Compound  Space group  Case  Method  Remark  Result
BaNiP2O7  P21/c  -  ML-r2SCAN+U and HSE06  -  static dielectric constant 7
BiCu3O4  #59  copper interstitial  ML-r2SCAN with HSE06 band edges  further charges may be stable  transition level above valence band (+1/0) 1.6 eV
KNdO2  #62  neutral potassium vacancy defect, K-rich  ML-r2SCAN meta-GGA  -  formation energy 3.6 eV
SrSc2O4  Pnma  Sr vacancy, in the growth that favours it most  ML-r2SCAN with HSE06 band edges  further charges may be stable  formation energy with Fermi level in mid gap -0.2 eV